Output of a DFT surrogate for materials that may not exist.

Crystal, Functional, Remark, Result
Hg0.5Cd0.5Se0.6875Te0.3125/In0.1875Al0.8125As0.125Sb0.875 on InAs(001), ML-HSE06 + spin-orbit coupling, this method failed a lab check, CBO (In0.1875Al0.8125As0.125Sb0.875 relative to Hg0.5Cd0.5Se0.6875Te0.3125) 1.46 eV
"GaP1−xSbx (x = 0.375)/ZnxCd1−xS (x = 0.0625) heterostructure, pseudomorphic on Zn0.0625Cd0.9375S(001)", ML-HSE06 + spin-orbit coupling, this method failed a lab check, CBO (Zn0.0625Cd0.9375S relative to GaP0.625Sb0.375) -0.65 eV
Al0.6875Ga0.3125As/InP on InP(001), ML-HSE06 + spin-orbit coupling, this method failed a lab check, CBO (InP relative to Al0.6875Ga0.3125As) -0.43 eV
"In0.375Ga0.625As0.875Sb0.125/Al0.625Ga0.375As0.375Sb0.625 heterostructure, pseudomorphic on InP0.8125Sb0.1875(110)", ML-HSE06 + spin-orbit coupling, this method failed a lab check, CBO (Al0.625Ga0.375As0.375Sb0.625 relative to In0.375Ga0.625As0.875Sb0.125) 1.16 eV
"InP/In0.6875Ga0.3125As0.25P0.75 heterostructure, pseudomorphic on InP(001)", ML-HSE06 + spin-orbit coupling, this method failed a lab check, CBO (In0.6875Ga0.3125As0.25P0.75 relative to InP) -0.05 eV
"In0.75Al0.25P0.9375Sb0.0625/InxAl1−xAs (x = 0.9375) heterostructure, pseudomorphic on InP(110)", ML-HSE06 + spin-orbit coupling, this method failed a lab check, CBO (In0.9375Al0.0625As relative to In0.75Al0.25P0.9375Sb0.0625) -0.52 eV
"In0.3125Ga0.6875As0.75Sb0.25/InxAl1−xAs (x = 0.5625) heterostructure, pseudomorphic on GaSb(001)", ML-HSE06 + spin-orbit coupling, this method failed a lab check, CBO (In0.5625Al0.4375As relative to In0.3125Ga0.6875As0.75Sb0.25) 0.36 eV
"ZnSe1−xTex (x = 0.375)/In0.5Al0.375Ga0.125As heterostructure, pseudomorphic on GaSb(001)", ML-HSE06 + spin-orbit coupling, this method failed a lab check, CBO (In0.5Al0.375Ga0.125As relative to ZnSe0.625Te0.375) -0.43 eV
Ge/AlAs0.5625P0.4375 on Si(001), ML-HSE06 + spin-orbit coupling, this method failed a lab check, CBO (AlAs0.5625P0.4375 relative to Ge) -0.37 eV
"InxGa1−xN (x = 0.1875)/InxGa1−xN (x = 0.3125) heterostructure, pseudomorphic on AlN(0001)", ML-HSE06 + spin-orbit coupling, this method failed a lab check, CBO (In0.3125Ga0.6875N relative to In0.1875Ga0.8125N) -0.31 eV
"In0.6875Al0.3125As0.8125P0.1875/AlxGa1−xSb (x = 0.1875) heterostructure, pseudomorphic on GaSb(110)", ML-HSE06 + spin-orbit coupling, this method failed a lab check, CBO (Al0.1875Ga0.8125Sb relative to In0.6875Al0.3125As0.8125P0.1875) 0.79 eV
In0.5Al0.5As0.6875Sb0.3125/GaAs0.5625Sb0.4375 on InP(001), ML-HSE06 + spin-orbit coupling, this method failed a lab check, CBO (GaAs0.5625Sb0.4375 relative to In0.5Al0.5As0.6875Sb0.3125) -0.19 eV
"In0.125Ga0.875As0.625Sb0.375/Hg0.5Mg0.5S0.5625Se0.4375 heterostructure, pseudomorphic on Hg0.25Mg0.75Se(110)", ML-HSE06 + spin-orbit coupling, this method failed a lab check, CBO (Hg0.5Mg0.5S0.5625Se0.4375 relative to In0.125Ga0.875As0.625Sb0.375) -0.21 eV
GaAs0.3125P0.6875/ZnS0.4375Te0.5625 on Al0.25Ga0.75P(001), ML-HSE06 + spin-orbit coupling, this method failed a lab check, CBO (ZnS0.4375Te0.5625 relative to GaAs0.3125P0.6875) -0.06 eV
"GaAs1−xSbx (x = 0.8125)/In0.0625Al0.3125Ga0.625As heterostructure, pseudomorphic on InP(001)", ML-HSE06 + spin-orbit coupling, this method failed a lab check, CBO (In0.0625Al0.3125Ga0.625As relative to GaAs0.1875Sb0.8125) -0.24 eV
GaAs0.3125P0.6875/In0.6875Ga0.3125As0.125P0.875 on GaAs(001), ML-HSE06 + spin-orbit coupling, this method failed a lab check, CBO (In0.6875Ga0.3125As0.125P0.875 relative to GaAs0.3125P0.6875) -0.26 eV
"Si1−xGex (x = 0.40625)/Si1−xGex (x = 0.96875) heterostructure, pseudomorphic on Si0.375Ge0.625(001)", ML-HSE06 + spin-orbit coupling, this method failed a lab check, CBO (Si0.03125Ge0.96875 relative to Si0.59375Ge0.40625) 0.37 eV
"In0.5Al0.5As0.5625Sb0.4375/AlSb heterostructure, pseudomorphic on InAs(110)", ML-HSE06 + spin-orbit coupling, this method failed a lab check, CBO (AlSb relative to In0.5Al0.5As0.5625Sb0.4375) 0.52 eV
"GaAs1−xPx (x = 0.1875)/GaAs1−xPx (x = 0.4375) heterostructure, pseudomorphic on AlAs0.5P0.5(001)", ML-HSE06 + spin-orbit coupling, this method failed a lab check, CBO (GaAs0.5625P0.4375 relative to GaAs0.8125P0.1875) 0.14 eV
GaAs/Si0.875Ge0.125 on GaAs(001), ML-HSE06 + spin-orbit coupling, this method failed a lab check, CBO (Si0.875Ge0.125 relative to GaAs) -0.55 eV
Al0.625Ga0.375As0.125P0.875/Si0.0625Ge0.9375 on Ge(001), ML-HSE06 + spin-orbit coupling, this method failed a lab check, CBO (Si0.0625Ge0.9375 relative to Al0.625Ga0.375As0.125P0.875) 0.23 eV
"AlxIn1−xSb (x = 0.875)/Al0.5625Ga0.4375As0.0625Sb0.9375 heterostructure, pseudomorphic on InAs(001)", ML-HSE06 + spin-orbit coupling, this method failed a lab check, CBO (Al0.5625Ga0.4375As0.0625Sb0.9375 relative to Al0.875In0.125Sb) 0.01 eV
"AlxGa1−xAs (x = 0.25)/GaAs1−xPx (x = 0.5) heterostructure, pseudomorphic on In0.75Al0.25As(001)", ML-HSE06 + spin-orbit coupling, this method failed a lab check, CBO (GaAs0.5P0.5 relative to Al0.25Ga0.75As) 0.03 eV
"Al0.875Ga0.125P0.6875Sb0.3125/InxAl1−xP (x = 0.25) heterostructure, pseudomorphic on In0.375Ga0.625P(001)", ML-HSE06 + spin-orbit coupling, this method failed a lab check, CBO (In0.25Al0.75P relative to Al0.875Ga0.125P0.6875Sb0.3125) -0.05 eV